formula & functional & remark & n-type barrier height [eV] \\
\hline
hexagonal C(0001) on orthorhombic TiP$_{2}$S$_{6}$(100) & ML-r2SCAN+rVV10 with HSE06 band edges & this method failed a lab check & 0.4 \\
Pm-3m NiAl(110) on R-3m KLaS2(0001) & ML-r2SCAN+rVV10 with HSE06 band edges & this method failed a lab check & 3.1 \\
Fddd TiGe2(010) on C2/c SrSiO3(11-1) & ML-r2SCAN+rVV10 with HSE06 band edges & this method failed a lab check & 2.0 \\
P63/mmc Re(10-10) on P63mc GaN(11-20) & ML-r2SCAN+rVV10 with HSE06 band edges & this method failed a lab check & 1.1 \\